| crystal | space group | method | predicted electronic band gap [eV] |
|---|---|---|---|
| LaSnPt4 | Cmc21 | ML-HSE06+D3 | 0.00 |
| Cs₃Sr₄CuF₁₂ | No. 121 | ML-hybrid DFT (HSE06) | 3.89 |
| ReAg₂AsOF₄ | No. 63 | ML-hybrid DFT (HSE06) | 1.75 |
| Be₂AuGe₅Ga₂Te₂ | No. 62 | ML-G0W0 with spin-orbit coupling | 0.69 |
| UPu4S10 | I4/m | ML-hybrid DFT (HSE06) | 0.78 |
| MgNb₂Ni₃Sb₃ | No. 9 | ML-hybrid DFT (HSE06) | 0.14 |
| Gd₂MgZrO₆ | No. 14 | ML-hybrid DFT (HSE06) | 6.17 |
| FeSi₂Pt | No. 123 | ML-hybrid DFT (HSE06) | 0.00 |
| CoPd₂Au | No. 123 | ML-hybrid DFT (HSE06) | 0.00 |
| BaSrTaWO₆ | No. 10 | ML-DD-r2SCANH with spin-orbit coupling | 1.35 |
| ordered CaTe₀.₂Se₀.₈ | No. 146 | ML-hybrid DFT (HSE06) | 2.88 |
| Ag₂InAlTe₄ | No. 82 | ML-hybrid DFT (HSE06) | 1.51 |